# Output of a DFT surrogate for known or invented materials

At the ML-DFT-r2SCAN level, a neutral O vacancy in AuMoO3 (R-3c) (O-rich) shows a defect formation energy of 3.64 eV.
At the ML-DFT-r2SCAN level, the orthorhombic Ba4Pd3Pt (110) surface (Pmm2, no. 25) shows a work function of 2.17 eV.
According to ML-DFT-r2SCAN, a neutral Sc vacancy in ScAgGa (P63/mmc) (Sc-rich) has a defect formation energy of 2.29 eV.
At the ML-HSE06, on the structure from r²SCAN+U level, rhombohedral Mg4Ti8CuNi3O24 (R3, no. 146) shows an electronic permittivity of 4.57.
At the ML-r²SCAN+rVV10 level, tetragonal TiAl3(112) grown on L10 NbIr(110) (remark: this method failed a lab check) shows a work of separation of 4.62 J/m².
According to ML-r²SCAN+rVV10 with HSE06 band edges, monolayer MoTe2 on NiTe2 (remark: this method failed a lab check) has an electron barrier of 0.74 eV.
According to ML-DFT-r2SCAN, amorphous Pt51Ge37La12 oxide (remark: a learned potential made the glass) has a static dielectric constant of 12.2.
According to ML-DFT-r2SCAN, triclinic In17Mo2TcSnO36 (P1, no. 1) has an estimated band gap of 0.62 eV.
According to ML-DFT-r2SCAN, orthorhombic Na6LiCuI8 (Cmm2, no. 35) has a shear modulus of 6.6 GPa.
At the ML-DFT-r2SCAN level, amorphous SiO2/HfO2 with an oxide layer of 50% Al and 50% Ti (remark: a learned potential made the glass; this method failed a lab check; the HfO2 is largely crystalline) shows a threshold shift of 0.081 V.
At the ML-DFT-r2SCAN level, rhombohedral BaNi4In3 (R-3m, no. 166) shows an estimated band gap of 0.00 eV.
At the ML-r²SCAN with HSE06's shift level, amorphous Ge68Sn32 oxide (remark: a learned potential made the glass; this method failed a lab check) shows an estimated Tauc gap of 3.44 eV.
According to ML-r²SCAN with HSE06's shift, non-crystalline Se-Si-In (29 at.% Si and 14 at.% In, balance Se) (remark: a learned potential made the glass; this method failed a lab check) has an estimated Tauc gap of 1.79 eV.
At the ML-DFT-r2SCAN level, tetragonal BaLa4Ni2N5 (I4/mmm, no. 139) shows a bulk modulus of 110 GPa.
According to ML-DFT-r2SCAN, a neutral Ag vacancy in Ag3TaS4 (P-43m) (Ag-rich) has a defect formation energy of 1.01 eV.
At the ML-r²SCAN+D3 level, amorphous As40Sb12Ge15S33 (remark: a learned potential made the glass) shows an estimated gap without tail states of 1.46 eV.
According to ML-r²SCAN with HSE06 band edges, the Cu vacancy in monoclinic Ba4Cu2O7 (P21/c, no. 14) (remark: further charges may be stable) has a transition level above valence band (+1/0) of 0.90 eV.
According to ML-r²SCAN+rVV10, monoclinic CsSe3S3 (C2/c, no. 15) (temperature: 300) has a mean lattice thermal conductivity with one isotope of each element at 300 K by the Boltzmann equation in r2SCAN of 0.44 W/(m K).
According to ML-r²SCAN+U, orthorhombic AgNiF3 (Pnma, no. 62) has a hole mass of 9.5 m_e.
At the ML-DFT-r2SCAN level, non-crystalline yttrium strontium silicon oxide (Sr/(Y+Sr+Si) = 0.35, Si/(Y+Sr+Si) = 0.27) (remark: a learned potential made the glass) shows a formation energy of -3.40 eV/atom.
According to ML-r²SCAN+rVV10 with HSE06 band edges, orthorhombic Sr3GeO(010)/cubic Ho2O3(110), coincidence cell 2 (remark: 4f levels left out) has a valence offset (film less substrate) of 4.36 eV.
At the ML-HSE06 + spin-orbit coupling level, Al0.75Ga0.25P/Al0.3125Ga0.6875P on GaP(001) (remark: this method failed a lab check) shows an electron barrier from the first layer into the second of 0.28 eV.
According to ML-HSE06 + spin-orbit coupling, the junction between In0.0625Ga0.9375Sb and Al0.6875Ga0.3125Sb on a (001) Al0.8125Ga0.1875Sb substrate (remark: this method failed a lab check) has a hole barrier from the first layer into the second of 0.34 eV.
At the ML-r²SCAN with HSE06's shift level, non-crystalline boron barium germanium hafnium oxide (Ba/(B+Ba+Ge+Hf) = 0.22, Ge/(B+Ba+Ge+Hf) = 0.21, Hf/(B+Ba+Ge+Hf) = 0.05) (remark: a learned potential made the glass; this method failed a lab check) shows an estimated Tauc gap of 5.78 eV.